amorphous Te₀.₅₃Se₀.₂₈Si₀.₁₉ by ML-r2SCAN+rVV10 (remark: a learned potential made the glass) -> formation energy E_f -0.09 eV atom⁻¹
amorphous La₀.₇₇Sr₀.₂₃O₁.₃₈ by ML-r2SCAN+rVV10 (remark: a learned potential made the glass) -> formation energy E_f -3.49 eV atom⁻¹
amorphous Ta₀.₆₃Lu₀.₃Al₀.₀₇O₂.₁₃ by ML-r2SCAN+rVV10 (remark: a learned potential made the glass) -> formation energy E_f -3.26 eV atom⁻¹
amorphous Si63Ba37 oxynitride with 25% N by ML-r2SCAN+rVV10 (remark: a learned potential made the glass) -> formation energy E_f -2.65 eV atom⁻¹
amorphous Sn₀.₆₃Si₀.₂₂W₀.₁₅O₂.₁₅ by ML-r2SCAN+rVV10 (remark: a learned potential made the glass) -> formation energy E_f -2.03 eV atom⁻¹
amorphous Y₀.₇₈B₀.₁₄Zr₀.₀₈ by ML-r²SCAN (remark: a learned potential made the glass) -> formation energy E_f 0.05 eV atom⁻¹
amorphous Si71Ca29 oxide by ML-r2SCAN+rVV10 (remark: a learned potential made the glass) -> formation energy E_f -3.10 eV atom⁻¹
amorphous Si₀.₅Zn₀.₂₈Ti₀.₂₂O₁.₇₂ by ML-r2SCAN+rVV10 (remark: a learned potential made the glass) -> formation energy E_f -2.74 eV atom⁻¹
amorphous Zr₀.₃₄Si₀.₂₇Pb₀.₂₅Ge₀.₁₄O₁.₇₅ by ML-r2SCAN+rVV10 (remark: a learned potential made the glass) -> formation energy E_f -2.75 eV atom⁻¹
amorphous Zn59Si21Se20 oxide by ML-r2SCAN+rVV10 (remark: a learned potential made the glass) -> formation energy E_f -1.93 eV atom⁻¹
amorphous O₀.₇₄Si₀.₂₆ (mass density 2.506 g cm⁻³) by ML-r2SCAN+rVV10 (remark: a learned potential made the glass) -> formation energy E_f -2.40 eV atom⁻¹
amorphous Hf₀.₆₁Al₀.₂₂Si₀.₁La₀.₀₇O₁.₈₆ by ML-r2SCAN+rVV10 (remark: a learned potential made the glass) -> formation energy E_f -3.56 eV atom⁻¹